Within ML-r²SCAN, Ca1 Ga2 O4 in Fd$\bar{3}$m, No. 227 is found to have an effective hole mass of 3.8 m_e.
Ca1 Cl6 Mo1 in R$\bar{3}$, No. 148 was studied in ML-r2SCAN+rVV10, where its effective hole mass equals 5.3 m_e.
Be1 Bi2 Sr2 in Ibam, No. 72 was studied in ML-r2SCAN+rVV10, where its effective hole mass equals 0.274 m_e.
Sm(IO$_3$)$_3$·2H$_2$O in P$\bar{1}$, No. 2 was studied in ML-r2SCAN+rVV10, where its effective hole mass equals 6.1 m_e.
Ge1 O6 V2 in P$\bar{3}$1m, No. 162 was studied in ML-HSE, where its effective hole mass equals 2.56 m_e.
Within ML-r2SCAN+rVV10, AlZn2In2BS4O4 in Pm is found to have an effective hole mass of 1.37 m_e.
Br2 F1 In1 in C2/m, No. 12 was studied in ML-r2SCAN+rVV10, where its effective hole mass equals 1.89 m_e.
Within ML-r2SCAN+U, Mn1 O7 P2 Zn1 in P2$_1$/c, No. 14 is found to have an effective hole mass of 19.6 m_e.
B15 K7 O30 Sr1 Y2 in R32, No. 155 was studied in ML-r²SCAN, where its effective hole mass equals 4.3 m_e.
C$_{14}$H$_{13}$N$_3$O$_6$ in P2$_1$, No. 4 was studied in ML-r2SCAN+rVV10, where its effective hole mass equals 10.7 m_e.
Within ML-r²SCAN, Cl1 Ho1 O1 in R$\bar{3}$m, No. 166 is found to have an effective hole mass of 2.11 m_e.
Within ML-r2SCAN+U, Ca2 Co1 Nb2 O8 in C2/c, No. 15 is found to have an effective hole mass of 7.7 m_e.
Mo3 O12 Y2 in P$\bar{4}$2$_1$m, No. 113 was studied in ML-r²SCAN, where its effective hole mass equals 20.0 m_e.
Ba1 S3 Si1 in P2$_1$/c, No. 14 was studied in ML-r2SCAN+rVV10, where its effective hole mass equals 2.38 m_e.
LiPaUO6 in Pbcn was studied in ML-r²SCAN, where its effective hole mass equals 2.29 m_e.
C$_{11}$H$_{15}$BrAl in I$\bar{4}$2m, No. 121 was studied in ML-r2SCAN+rVV10, where its effective hole mass equals 7.4 m_e.
BaTa2N4 in Cc was studied in ML-r²SCAN, where its effective hole mass equals 3.6 m_e.
Cs2(SeH)I in P1 was studied in ML-r2SCAN+rVV10, where its effective hole mass equals 5.0 m_e.
Within ML-r²SCAN, Ba2 Cd1 O6 W1 in C2/m, No. 12 is found to have an effective hole mass of 1.70 m_e.
Within ML-r²SCAN, Hf3 Ra6 S14 Zr1 in I4/mmm, No. 139 is found to have an effective hole mass of 1.39 m_e.
Mo3 S6 Se2 W1 in P3m1, No. 156 was studied in ML-r2SCAN+rVV10, where its effective hole mass equals 0.93 m_e.
O32 Pb1 Ti7 Zn16 in C2/m, No. 12 was studied in ML-r²SCAN, where its effective hole mass equals 2.80 m_e.
Within ML-r2SCAN+rVV10, AcI2Br in Cmcm is found to have an effective hole mass of 1.21 m_e.
Within ML-r2SCAN+U, As1 Li2 Ni3 O8 in R$\bar{3}$, No. 148 is found to have an effective hole mass of 3.4 m_e.